1. RaIn4S7 (space group Pc), at 300 K: ML-r2SCAN+rVV10 κ_L (isotopically pure) 0.44 W/(m·K)
2. a-W0.66Hf0.34O2.66: ML-DFT (r2SCAN) (remark: a learned potential made the glass) zero-frequency dielectric constant 11.1
3. GaSb/In0.125Al0.875Sb on In0.75Al0.25As(001): ML-HSE06 + spin-orbit coupling (remark: this method failed a lab check) ΔE_v (GaSb relative to In0.125Al0.875Sb) 0.35 eV
4. Ti6V3CuAu4 (space group P1): ML-hybrid DFT (HSE06) estimated energy band gap 0.00 eV
5. CaMg2Bi2(0001) (P-3m1)/KZnF3(110) (Pm-3m): ML-r2SCAN+rVV10 (remark: this method failed a lab check) work of separation 0.76 J/m²
6. junction between Cd0.3125Mg0.6875S0.625Te0.375 and Hg0.5625Zn0.4375Se, coherently strained to (001)-oriented InP: ML-HSE06 + spin-orbit coupling (remark: this method failed a lab check) ΔE_v (Cd0.3125Mg0.6875S0.625Te0.375 relative to Hg0.5625Zn0.4375Se) -0.09 eV
7. As2SiS10 (space group P21212), Si vacancy (V_Si): ML-hybrid DFT (HSE06) (remark: further charges may be stable) (−/0) acceptor level above the valence band 1.76 eV
8. amorphous S36Bi31Y24Ge9 oxide: ML-r2SCAN with HSE06's shift (remark: a learned potential made the glass; this method failed a lab check) estimated Tauc optical gap 4.50 eV
9. crystalline W3NiN4 deposited on a-Al2O3: ML-DFT (r2SCAN) (remark: a learned potential made the glass) unrelaxed W_ad 1.31 J/m²
10. SrMgScO3Br (space group P4/nmm), (001) surface: ML-r2SCAN+rVV10 ionization potential 7.13 eV
11. Zn3SiO5 (space group R-3m): ML-r2SCAN+U estimated energy band gap 2.31 eV
12. Sc3AlSb4 (space group Cmmm): ML-r2SCAN+rVV10 estimated energy band gap 0.00 eV